# A fitted model's guesses for real and hypothetical materials (not first-principles results)

crystal & space group & case & functional & result \\
\hline
TiCrGa$_2$ & No. 62 & (001) surface plane & ML-DFT (r2SCAN) & F adsorption energy (r2SCAN) -1.55 eV \\
ScAu6Zn6 & P-6 & (10-11) surface & an ML model of the study of adsorption in HSE06+D4 (starting from r²SCAN's structures) & HSE06-D4 E$_{ad}$ of H -0.27 eV \\
BaSrSn$_4$ & No. 10 & (31$\bar{1}$) surface plane & ML-RPBE & E$_{ads}$(H) from RPBE -0.09 eV \\
Cu$_4$Ge & No. 166 & (10$\bar{1}$10) surface plane & an ML model of the study of adsorption in HSE06+D4 (starting from r²SCAN+rVV10's structures) & HSE06-D4 E$_{ad}$ of S -1.28 eV \\
ScGa$_3$Zr$_2$ & No. 164 & (01$\bar{1}$2) surface plane & ML-RPBE & RPBE E$_{ad}$(CO) -1.77 eV \\
Ni2ScNbO6 & R3 & (01-12) surface & an ML model of the study of adsorption in HSE06+D4 (starting from r²SCAN's structures) & HSE06-D4 E$_{ad}$ of H 0.08 eV \\
A15 V$_3$Co & - & (221) surface plane & an ML model of the study of adsorption in HSE06 (starting from r²SCAN's structures) & E$_{ads}$(H) from HSE06 -1.14 eV \\
Th$_5$SnSe$_4$ & No. 87 & (001) surface plane & an ML model of the study of adsorption in HSE06+D4 (starting from r²SCAN's structures) & HSE06-D4 E$_{ad}$ of Cl -2.25 eV \\
Ti$_3$Pt$_4$Zn$_2$ & No. 12 & (100) surface plane & an ML model of the study of adsorption in HSE06 (starting from r²SCAN's structures) & E$_{ads}$(S) from HSE06 -2.14 eV \\
VAs & P-6m2 & (10-11) surface & ML-BEEF-vdW, on RPBE's structures & O adsorption energy (BEEF-vdW) -1.75 eV \\
Sr$_5$Ag$_2$ & No. 15 & (20$\bar{1}$) surface plane & an ML model of the study of adsorption in HSE06 (starting from r²SCAN's structures) & E$_{ads}$(H) from HSE06 -0.64 eV \\
Zr$_7$N$_6$F$_2$ & No. 164 & (01$\bar{1}$1) surface plane & an ML model of the study of adsorption in HSE06 (starting from r²SCAN's structures) & E$_{ads}$(H) from HSE06 -0.74 eV \\
CaCd$_7$Sn$_8$O$_{24}$ & No. 1 & (01$\bar{1}$) surface plane & ML-BEEF-vdW, on RPBE's structures & H adsorption energy (BEEF-vdW) -0.78 eV \\
Fe$_2$AlSi$_2$ & No. 123 & (101) surface plane & ML-RPBE & E$_{ads}$(H) from RPBE -0.41 eV \\
TiAl$_2$Zn & No. 131 & (101) surface plane & an ML model of the study of adsorption in HSE06+D4 (starting from r²SCAN's structures) & HSE06-D4 E$_{ad}$ of Cl -2.08 eV \\
NiLa & No. 221 & (110) surface plane & an ML model of the study of adsorption in HSE06+D4 (starting from r²SCAN's structures) & HSE06-D4 adsorption energy of OH -1.89 eV \\
CsBaSbH$_6$C$_4$Se$_2$ & No. 15 & (110) surface plane & ML-DFT (r2SCAN) & O adsorption energy (r2SCAN) 1.23 eV \\
Ta$_2$Ga$_2$C & No. 194 & (0001) surface plane & ML-RPBE & E$_{ads}$(H) from RPBE -0.37 eV \\
CsLiCeS$_3$ & No. 11 & (10$\bar{2}$) surface plane & an ML model of the study of adsorption in HSE06+D4 (starting from r²SCAN+rVV10's structures) & HSE06-D4 E$_{ad}$ of S 0.23 eV \\
bromophenylboronic acid & No. 2 & (101) surface plane & an ML model of the study of adsorption in HSE06+D4 (starting from r²SCAN's structures) & HSE06-D4 E$_{ad}$ of H 0.74 eV \\
SrIr & No. 166 & (0001) surface plane & an ML model of the study of adsorption in HSE06 (starting from r²SCAN's structures) & E$_{ads}$(O) from HSE06 -1.17 eV \\
TiCrB2 & Amm2 & (001) surface & ML-DFT (r2SCAN) & O adsorption energy (r2SCAN) -2.71 eV \\
MnNi$_2$Si$_3$ & No. 19 & (001) surface plane & ML-DFT (r2SCAN) & O adsorption energy (r2SCAN) -0.70 eV \\
TiRu3O8 & Immm & (010) surface & ML-RPBE & E$_{ads}$(Cl) from RPBE -0.09 eV \\
gallium arsenide & No. 216 & (331) surface plane & an ML model of the study of adsorption in HSE06 (starting from r²SCAN's structures) & E$_{ads}$(O) from HSE06 1.07 eV \\
TiTa5C5 & C2/m & (010) surface & ML-RPBE & E$_{ads}$(H) from RPBE -0.42 eV \\
Mo$_{15}$Ge$_{16}$ & No. 8 & (001) surface plane & ML-RPBE & E$_{ads}$(H) from RPBE -0.19 eV \\
Cs$_2$Ta$_3$Cu$_8$Te$_2$Se$_6$ & No. 123 & (001) surface plane & ML-DFT (r2SCAN) & N adsorption energy (r2SCAN) 1.91 eV \\
IrTa2O6 & P42/mnm & (211) surface & ML-DFT (r2SCAN) & DFT-r2SCAN CO adsorption energy -2.30 eV \\
YCu$_3$Si$_2$ & No. 12 & (001) surface plane & ML-DFT (r2SCAN) & O adsorption energy (r2SCAN) -1.72 eV \\
HfCdCoIr$_3$ & No. 12 & (130) surface plane & ML-RPBE & E$_{ads}$(S) from RPBE -2.13 eV \\
La$_2$Pd$_2$GeAs & No. 187 & (10$\bar{1}$0) surface plane & an ML model of the study of adsorption in HSE06 (starting from r²SCAN's structures) & E$_{ads}$(S) from HSE06 -2.18 eV \\